Neural-network predictions for possibly hypothetical materials:

Q: What does ML-DFT (r2SCAN) give for MoCu7 (Fm-3m)?
A: The ρ(300 K) is 16 μΩ-cm.

Q: What does ML-DFT (PBEsol) give for La3AlO (Pm-3m)?
A: The ρ(300 K) is 27 μΩ-cm.

Q: What does ML-PBEsol+SOC give for NiPd6Cu2 (Fmmm)?
A: The ρ(300 K) is 5 μΩ-cm.

Q: What does ML-DFT (r2SCAN) give for Hf2Mn8Ga5N5 (R3m)?
A: The ρ(300 K) is 98 μΩ-cm.

Q: What does ML-DFT (r2SCAN) give for Zr3Rh4Zn (R-3m)?
A: The ρ(300 K) is 72 μΩ-cm.

Q: What does ML-DFT (r2SCAN) give for maldonite (Au2Bi)?
A: The ρ(300 K) is 61 μΩ-cm.

Q: What does ML-DFT (PBEsol) give for Hf2Zr2Ti4N5 (Fmmm)?
A: The ρ(300 K) is 30 μΩ-cm.

Task: estimate the ML-DFT (PBEsol) result for BaSrCuGe (R3m).
Answer: ρ(300 K) 55 μΩ-cm

Q: What does ML-DFT (r2SCAN) give for ordered Hf0.5Zr0.5Ni5 (Pmmm)?
A: The ρ(300 K) is 15 μΩ-cm.

Task: estimate the ML-DFT (r2SCAN) result for Ga8Hg2Sn (R-3m).
Answer: ρ(300 K) 22 μΩ-cm

Task: estimate the ML-DFT (r2SCAN) result for Ca4Hf2AgB3C3 (Pm-3m).
Answer: ρ(300 K) 34 μΩ-cm

Q: What does ML-DFT (PBEsol) give for ScZrVB6 (P-6m2)?
A: The ρ(300 K) is 10 μΩ-cm.